Estimates for ideal, clean interfaces

We ran surrogate r²SCAN+rVV10 on HoS(100) [Fm-3m] covered by Pd2Ge(10-10) [P-62m] and found that its work of separation is 1.92 J/m².

When La(001) on Ta2Si(101) (CuAl2 structure) is calculated with surrogate r²SCAN+rVV10 (remark: this method has passed no lab check, and failed one on pairs that react), the work of separation is 2.61 J/m².

We ran surrogate r²SCAN+rVV10 on K2Te(110) [Fm-3m] covered by YGe(001) [Cmcm] (remark: this method failed a lab check: work of separation) and found that its work of separation is 0.63 J/m².

When CuAu(110) [P4/mmm] covered by NdSe(100) [Fm-3m] is calculated with surrogate r²SCAN+rVV10, the work of separation is 1.78 J/m².

When Na2PtO2(001) [Immm] covered by GdScO3(001) [Pnma] is calculated with surrogate r²SCAN+rVV10, the work of separation is 1.07 J/m².

We ran surrogate r²SCAN+rVV10 on InGaSb2(100) [P-4m2] [zincblende (110)] covered by GeF2(011) [P2_12_12_1] and found that its work of separation is 0.25 J/m².

We ran surrogate r²SCAN+rVV10 on AlGaN2(100) [Pmc2_1] [wurtzite (11-20)] covered by Ru2Si(001) [Pnma] (remark: this method failed a lab check: work of separation) and found that its work of separation is 2.12 J/m².

We ran surrogate r²SCAN+rVV10 on ZrGeO4(112) [I4_1/a] covered by AgInO2(01-12) [R-3m] and found that its work of separation is 1.46 J/m².

We ran surrogate r²SCAN+rVV10 on AgGaTe2(110) [I-42d] covered by NbRu(101) [P4/mmm] (remark: this method failed a lab check: work of separation) and found that its work of separation is 2.15 J/m².

We ran surrogate r²SCAN+rVV10 on P63/mmc NiSb(10-11) on Cmcm ZrGe2(021) and found that its work of separation is 2.13 J/m².

When CaTe(100) [Fm-3m] covered by BeO(10-10) [P6_3mc] is calculated with surrogate r²SCAN+rVV10, the work of separation is 0.97 J/m².

We ran surrogate r²SCAN+rVV10 on Fd-3m YNi2(111) on I4/mmm Hf3Te2(001) and found that its work of separation is 1.52 J/m².

When Pt(111) [Fm-3m] covered by TbHg(100) [Pm-3m] is calculated with surrogate r²SCAN+rVV10, the work of separation is 4.76 J/m².

We ran surrogate r²SCAN+rVV10 on Sb(0001) on Ta-ended Ta2AlC(0001) (211 MAX structure) (remark: this method has passed no lab check, and failed one on pairs that react) and found that its work of separation is 1.98 J/m².

When the interface between Cu(001) and scheelite-type CaMoO4(001) is calculated with surrogate r²SCAN+rVV10 (remark: this method failed a lab check: a work of adhesion's change between two substrates), the work of separation is 0.7 J/m².

When Ru4Si3(001) [Pnma] covered by TiAlN2(001) [P4/mmm] [rock salt (100)] is calculated with surrogate r²SCAN+rVV10, the work of separation is 2.95 J/m².